Machine-learning estimates, not calculations

Formula  Symmetry  System  Functional  Remark  Result
zinc-blende SiGe  F-43m  B at a site normally held by Si in the first coordination shell of Se at a site normally held by Si, an ordered alloy  ML-predicted HSE06  -  binding energy associated with B_Si(-1) + Se_Si(+1) → B_Si–Se_Si(0) 0.33 eV
GaSb  F-43m  Ni migration by the interstitial mechanism, zinc-blende, charge +2  ML-r2SCAN  -  migration barrier 0.58 eV
HfZrO4  Pc  N_O-V_Zr pair, an ordered alloy  ML-estimated HSE06  shallow levels aren't counted  distance of the -3/-5 level below the conduction band 2.55 eV
hexagonal BN  -  Mo on B's site next to interstitial Be  estimated HSE06  -  binding energy (positive if they attract) (Mo_B(-1) + Be_i(0) → Mo_B–Be_i(-1)) 1.93 eV
diamond-cubic Ge  Fd-3m  beryllium at a germanium site next to indium at a germanium site  surrogate HSE06  shallow levels aren't counted  energy of the -1/-2 transition above the valence band top 0.24 eV
m-HfO2  -  1NN complex of the C interstitial with one Cu atom in an interstitial position  ML-predicted HSE06  -  binding energy with pair and constituents neutral 2.48 eV
α-Al2O3  -  Ti-on-Al substitution adjacent to a single Fe atom replacing Al  ML-HSE06  -  binding energy with pair and constituents neutral 0.62 eV
3C-SiC  F-43m  Ga on the C sublattice and the Na_i defect side by side  ML-estimated HSE06  shallow levels aren't counted  energy of the +2/+1 transition above the valence band top 0.22 eV
wurtzite AlN  -  Mn on Al's site next to Sc on Al's site  ML-HSE06  -  defect-pair binding energy for Mn_Al(+1) + Sc_Al(0) → Mn_Al–Sc_Al(+1) 0.1 eV
monoclinic ZrO2  -  Ni_Zr-Y_Zr complex  ML-estimated HSE06  -  binding energy (positive if they attract) (between neutral defects) 0.87 eV
α-quartz SiO2  -  Fe substituting for Si with Te on the O sublattice as its nearest neighbour  ML-estimated HSE06  -  binding energy (positive if they attract) (Fe_Si(0) + Te_O(+1) → Fe_Si–Te_O(+1)) 3.04 eV
wurtzite GaN  -  Li_Ga substitutional defect with an interstitial Ga atom as its nearest neighbour  estimated HSE06  -  binding energy (Fermi level at the valence band's top) 3.77 eV